Machine-learning estimates, not calculations

ML-HSE06 predicts that the O_C–Naᵢ complex in cubic diamond (C) has a pairing energy (E_F = E_v + E_g/2, positive = bound) of 1.84 eV.

ML-estimated HSE06 predicts that the Se_O–Clᵢ complex in ZrSiO₄ [No. 141] has a pairing energy ((Se_O–Clᵢ)⁰ from Se_O⁰ + Clᵢ⁰, positive = bound) of 0.42 eV.

ML-predicted r2SCAN predicts that Mnᵢ migration in AlLaO₃ [No. 167] (rhombohedral, doubly positive) has a migration barrier of 1.4 eV.

estimated HSE06 gives the Cd_Si–Vac_O complex in α-quartz SiO₂ [No. 154] a pairing energy ((Cd_Si–Vac_O)⁻ from Cd_Si⁻ + Vac_O⁰, positive = bound) of 3.51 eV.

estimated HSE06 gives N migration by the interstitial mechanism in ZrO2 [P21/c] (monoclinic, charge +5) a migration barrier of 1.53 eV.

surrogate HSE06 predicts that the Be_Ga–Ni_In complex in CuAu-I ordered GaInAs₂ (an ordered alloy) (remark: shallow levels aren't counted) has a (−/2−) charge transition level above the VBM of 0.42 eV.

surrogate HSE06 predicts that Sr migration by the vacancy mechanism in Ga2O3 [C2/m] (β-phase, on Ga's site, paired with a vacancy of Ga, charge -4) has a migration barrier of 2.4 eV.

surrogate HSE06 gives the Mg_La–Y_La complex in A-La₂O₃ (remark: shallow levels aren't counted) a (+/−) charge transition level above the VBM of 0.82 eV.

surrogate HSE06 predicts that the Ta_Ga–Beᵢ complex in zincblende GaSb has a pairing energy ((Ta_Ga–Beᵢ)²⁺ from Ta_Ga⁰ + Beᵢ²⁺, positive = bound) of 0.22 eV.

ML-HSE06 gives the La_Si–Mnᵢ complex in sinoite (Si₂N₂O) a pairing energy ((La_Si–Mnᵢ)⁺ from La_Si⁻ + Mnᵢ²⁺, positive = bound) of 2.34 eV.

ML-predicted HSE06 predicts that As on Sc's site next to Lu on Sc's site in cubic Sc2O3 [Ia-3] (remark: shallow levels aren't counted) has a (2−/4−) charge transition level above the VBM of 5.56 eV.

surrogate r2SCAN predicts that Mnᵢ migration in ZnGaInO₄ [No. 10] (ordered crystalline, net charge 0) has a migration barrier of 0.4 eV.

ML-predicted HSE06 gives Beᵢ migration in GeO₂ [No. 136] (rutile, doubly positive) a migration barrier of 0.65 eV.

surrogate HSE06 predicts that As on Zn's site next to Ge on Zn's site in zinc-blende ZnS [F-43m] has a pairing energy ((As_Zn–Ge_Zn)⁺ from As_Zn⁺ + Ge_Zn⁰, positive = bound) of 0.43 eV.

surrogate HSE06 gives the Al_Si–F_C complex in 4H-SiC (remark: shallow levels aren't counted) a (2+/0) charge transition level above the VBM of 1.56 eV.

ML-estimated HSE06 gives Ag on Ga's site next to interstitial F in wurtzite GaN [P63mc] a pairing energy ((Ag_Ga–Fᵢ)²⁻ from Ag_Ga⁻ + Fᵢ⁻, positive = bound) of 0.2 eV.

surrogate HSE06 gives the Mo_Al–S_N complex in 2H-AlN a pairing energy ((Mo_Al–S_N)⁰ from Mo_Al⁻ + S_N⁺, positive = bound) of 1.37 eV.

ML-predicted HSE06 gives the Ni_Hf–Ta_Hf complex in m-HfO₂ a pairing energy (E_F = E_v + E_g/2, positive = bound) of 0.61 eV.

estimated HSE06 gives the Se_O–Hᵢ complex in sapphire (Al₂O₃) (remark: shallow levels aren't counted) a (3+/2+) charge transition level above the VBM of 0.99 eV.

ML-predicted HSE06 gives Ga on Y's site next to interstitial K in cubic Y2O3 [Ia-3] a pairing energy ((Ga_Y–Kᵢ)²⁺ from Ga_Y⁺ + Kᵢ⁺, positive = bound) of 0.35 eV.

ML-HSE06 predicts that Ga on As's site next to Mg on Ga's site in zinc-blende GaAs [F-43m] (remark: shallow levels aren't counted) has a (+/0) charge transition level above the VBM of 0.13 eV.

surrogate HSE06 predicts that the Na_In–Ta_In complex in zincblende InP [No. 216] has a pairing energy (neutral pair from neutral constituents, positive = bound) of 2.92 eV.

surrogate HSE06 predicts that Al on Ti's site next to interstitial Mn in anatase TiO2 [I41/amd] has a pairing energy ((Al_Ti–Mnᵢ)³⁺ from Al_Ti⁻ + Mnᵢ⁴⁺, positive = bound) of 1 eV.

estimated HSE06 predicts that a substitutional oxygen impurity at the nitrogen site paired with the vanadium interstitial in beta-Si₃N₄ [No. 176] has a pairing energy (neutral pair from neutral constituents, positive = bound) of 1.89 eV.